Estimates for ideal, clean interfaces

1. orthorhombic silver(III) oxide (010) on gallium selenide (0001) [P63/mmc]: ML-r²SCAN+rVV10 work of separation 0.7 J m-2
2. Pmn21 WTe2(001) on Pmc21 AlGaN2(010) [wurtzite (10-10)]: ML-r²SCAN+rVV10 (remark: this method failed a lab check: work of separation) work of separation 0.4 J m-2
3. Al(111) on NiSi(011) (MnP structure): ML-r²SCAN+rVV10 (remark: this method has passed no lab check, and failed one on pairs that react) work of separation 2.3 J m-2
4. P63/mmc Mg(0001) on P4/mmm CuAu(110): ML-r²SCAN+rVV10 work of separation 2.6 J m-2
5. hexagonal niobium diboride (0001) on cubic MgSe2(100): ML-r²SCAN+rVV10 (remark: this method failed a lab check: work of separation) work of separation 3.1 J m-2
6. trigonal IrGe4(0001) on monoclinic vanadium pentoxide (001): ML-r²SCAN+rVV10 (remark: this method failed a lab check: work of separation) work of separation 1.1 J m-2
7. thallium(0001)/lithium niobate-structured lithium niobate (11−20) interface: ML-r²SCAN+rVV10 (remark: this method failed a lab check: a work of adhesion's change between two substrates) work of separation 0.4 J m-2
8. B2 TbZn(110) on tetragonal V3B2(110): ML-r²SCAN+rVV10 work of separation 3.6 J m-2
9. Pm-3m RuAl(100) on R-3c AlF3(01-12): ML-r²SCAN+rVV10 (remark: this method failed a lab check: work of separation) work of separation 0.6 J m-2
10. hexagonal tantalum disulfide (0001) on cubic strontium titanate (100): ML-r²SCAN+rVV10 (remark: this method failed a lab check: work of separation) work of separation 0.7 J m-2
11. chromium(110)/molybdenum disilicide-structured molybdenum disilicide (101) interface: ML-r²SCAN+rVV10 (remark: this method has passed no lab check, and failed one on pairs that react) work of separation 4.1 J m-2
12. hexagonal copper(II) sulfide (0001) on cubic lanthanum tristannide (100): ML-r²SCAN+rVV10 work of separation 2 J m-2
13. AgMg(110)/Ti-terminated 211 MAX-structured titanium tin carbide (0001) interface: ML-r²SCAN+rVV10 (remark: this method has passed no lab check, and failed one on pairs that react) work of separation 3 J m-2
14. hexagonal manganese arsenide (10-10) on inverse perovskite Ti3AlN(100): ML-r²SCAN+rVV10 work of separation 2.3 J m-2
15. Pm-3m CsBr(100) on Cc Cu2SiS3(010): ML-r²SCAN+rVV10 work of separation 0.3 J m-2
16. body-centered cubic tantalum(110) on tetragonal niobium phosphide (103): ML-r²SCAN+rVV10 work of separation 4.5 J m-2
17. Pb(001) on TiAl-ended Ti3AlN(001) (antiperovskite structure): ML-r²SCAN+rVV10 (remark: this method has passed no lab check, and failed one on pairs that react) work of separation 1.5 J m-2
18. Fd-3m YNi2(111) on Fddd TiSi2(010): ML-r²SCAN+rVV10 work of separation 3.7 J m-2
19. mullite-type Bi2Al4O9(010) on palmierite-type strontium orthovanadate (01-12): ML-r²SCAN+rVV10 work of separation 0.8 J m-2
20. C2/m TiO(20-1) on Fm-3m TaN(100): ML-r²SCAN+rVV10 work of separation 1.8 J m-2
21. Pm-3m PdCu3(110) on Pm-3m KMgF3(100): ML-r²SCAN+rVV10 (remark: this method failed a lab check: work of separation) work of separation 0.6 J m-2
22. inverse perovskite Ti3AlN(100) on Cu3Au-type VIr3(100): ML-r²SCAN+rVV10 work of separation 5 J m-2
23. P63/mmc Be(10-11) on Im-3m Cs(110): ML-r²SCAN+rVV10 work of separation 1 J m-2
24. I4/mmm In(001) on Pnma SnS(100): ML-r²SCAN+rVV10 (remark: this method failed a lab check: work of separation) work of separation 0.5 J m-2